We used a machine-learned model to estimate what the named method would give for every value below; these are not calculations or measurements. Some random noise has been added.

In surrogate r2SCAN, the segregation energy associated with an interstitial Cl atom at the buried interface of alpha-FeSi2-covered Si(100) (remark: an idealized interface) is -3.0 eV.
[surrogate r2SCAN] The dopant segregation energy (positive if the dopant prefers the semiconductor interior to every interface site) for a single H interstitial at the interface of Si(110) with an overlayer of Rh2Si (remark: an idealized interface) is about -0.8 eV.
Surrogate r2SCAN puts the solute segregation energy (energy with the dopant at its preferred interface site less that with it in the semiconductor) for Hf at an interstitial site at the boundary between Si(100) and a film of Cu (remark: an idealized interface) at -1.9 eV.
With exchange and correlation described by surrogate r2SCAN, the segregation energy (dopant energy at the best interface site minus that inside the semiconductor) for the In0.8Nb0.2O1.7/Si(100) interface with one Zr atom in an interstitial position (remark: an idealized interface; a learned potential made the glass) is -4.29 eV.
For reference, the surrogate r2SCAN segregation energy (energy change on moving the dopant from inside the semiconductor to its most stable interface site) for Ga on the Si sublattice at the buried interface of Zr0.7La0.3O1.85-covered Si(100) (remark: an idealized interface; a learned potential made the glass) is 0.07 eV.
Checked the surrogate r2SCAN energy of segregation (dopant at the optimal interface site minus dopant in the semiconductor) for the W_i defect at the interface between TaS2 and Si(100) (remark: an idealized interface) and got -1.7 eV.
Within surrogate r2SCAN, the interfacial segregation energy for a single Hf interstitial at the Si(110) face beneath a layer of Ta (remark: an idealized interface) comes to -2.9 eV.
The surrogate r2SCAN value of the interface segregation energy for one N atom in an interstitial position at the Ge(100) face beneath a layer of Lu2O3 (remark: an idealized interface; a learned potential made the glass) is -1.2 eV.
For the segregation energy (dopant energy at the best interface site minus that inside the semiconductor) of a single Nb interstitial at the interface of Sc (hcp) on Si(100) (remark: an idealized interface), surrogate r2SCAN yields about -1.9 eV.
For an interstitial Pd atom at the interface of Si(100) with an overlayer of HfO2 (remark: an idealized interface; a learned potential made the glass), the bulk-to-interface transfer energy (dopant energy at the best interface site minus that in the semiconductor) at the surrogate r2SCAN level of theory is 0.0 eV.
For the segregation energy per atom (most stable interface position minus a position inside the semiconductor) for the Al_i defect at the interface of HfO2 on Si(100) (remark: an idealized interface; a learned potential made the glass), the surrogate r2SCAN value is -5.05 eV.
At the surrogate r2SCAN level, the best-site segregation energy for substitutional Mg at the plane of contact between PtGe2 (CaCl2 type) and Si(110) (remark: an idealized interface) is about -4.0 eV.
Method: surrogate r2SCAN; property: minimum segregation energy (interface minus semiconductor interior, at the most favourable site); structure: a single H interstitial at the junction of TaYO4 and Si(100) (remark: an idealized interface; a learned potential made the glass); value: -0.7 eV.
